At the ML-r²SCAN+rVV10 level, monolayer PtTe2 on Pd(100) shows a work of adhesion W_adh for rigid separation of 2.06 J/m².
At the ML-r²SCAN+rVV10 level, a tetragonal Rb2HgO2 (101)/monoclinic SrBiO3 (10-1) stack (remark: this method failed a lab check) shows a work of separation per unit area of 0.58 J/m².
According to ML-DFT (r2SCAN), the (210) surface of Bi3AsH12 in C2 has a surface energy γ of 0.06 J/m².
According to ML-DFT (r2SCAN), amorphous SiZrOxNy (Si:Zr = 64:36, O:N = 95:5) (remark: a learned potential made the glass) has a low-frequency dielectric constant of 8.3.
According to ML-r²SCAN+rVV10, Pd (111)/Si-terminated Mo3Si (110) (remark: this method failed a lab check) has an interface separation energy of 4.12 J/m².
At the ML-hybrid DFT (HSE06) level, Se replacing P (SeP) in monoclinic Sr3P14 in P2_1/c (remark: further charges may be stable) shows a charge-state transition level (+1/0) referenced to the VBM of 1.66 eV.
At the ML model of the study of adsorption in HSE06+D4 (starting from r²SCAN's structures) level, the (10-1) surface of monoclinic RhRu4FeCa2B2 in P2/m shows an adsorption energy ΔE_H calculated with HSE06+D4 of -1.14 eV.
At the ML-DFT (r2SCAN) level, the (101) surface of monoclinic CuPdFe in C2/m shows a r2SCAN E_ad(CH3) of 0.52 eV.
At the ML-DFT (r2SCAN) level, a neutral Ra vacancy (VRa) in rhombohedral RaBa2B6O12 in R-3 (Ra-rich) shows an E_form of 11.01 eV.
According to ML-hybrid DFT (HSE06), a Sc vacancy (VSc) in monoclinic ordered Sc0.25Al0.75N in Cm (remark: further charges may be stable) has a charge-state transition level (0/−1) referenced to the VBM of 2.21 eV.
At the ML-HSE06 with spin–orbit coupling level, the In0.0625Al0.125Ga0.8125As–Si0.5Ge0.375Sn0.125 heterointerface on a (001) GaAs substrate (remark: this method failed a lab check) shows a conduction band lineup (Si0.5Ge0.375Sn0.125 measured from In0.0625Al0.125Ga0.8125As) of -0.10 eV.
According to ML-r²SCAN with HSE06 band edges, Ti2AlN on Ge(001) (remark: this method failed a lab check) has an n-type Schottky barrier of 0.47 eV.
At the ML-hybrid DFT (HSE06) level, tetragonal thallium tetrafluoroaluminate in I4/mcm shows an estimated energy gap of 5.38 eV.
At the ML-DFT (r2SCAN) level, orthorhombic PdRh2Ba8 in Pmmm shows a shear modulus μ of 7.0 GPa.
According to an ML model of the study of adsorption in HSE06 (starting from r²SCAN's structures), the (011) surface of HfMoN2 in Pmm2 has a HSE06 adsorption energy of O of -2.10 eV.
According to an ML model of the study of adsorption in HSE06 (starting from r²SCAN's structures), the (10-11) surface of ThZn2 in P6/mmm has a HSE06 adsorption energy of H of -0.65 eV.
According to ML-DFT (r2SCAN), the (010) surface of orthorhombic BeMgS2 in Pmn2_1 has a r2SCAN E_ad(CH3) of 1.62 eV.
At the ML-hybrid DFT (HSE06) level, tetragonal CoCsO2 in I-42d shows a high-frequency dielectric constant ε_∞ of 4.41.
According to ML-DFT (r2SCAN), the (0001) surface of rhombohedral MnSc2Co in R-3m has a surface energy γ of 1.35 J/m².
According to ML-DFT (r2SCAN), monoclinic Ta3K4PN8 in C2/c has a ΔE_f of -0.97 eV atom⁻¹.
According to ML-r²SCAN+rVV10 with HSE06 band edges, Se vacancy in SrRaSe2 in P4/nmm (in the growth that favours it most) (remark: further charges may be stable) has a formation energy for E_F in the middle of the band gap of -0.81 eV.
At the ML-DFT (r2SCAN) level, orthorhombic PdAlSc2F13 in Pmm2 (at 300 K) shows a κ_L (isotopically pure) of 3.08 W/m-K.
According to ML-DFT (r2SCAN), orthorhombic IrAg2In3Sc5 in Pmma has a free-carrier plasma frequency of 2.71 eV.
At the ML-DFT (r2SCAN) level, a Mg3Al/Al2O3 stack (remark: a learned potential made the glass) shows a work of adhesion W_ad for rigid separation of 1.63 J/m².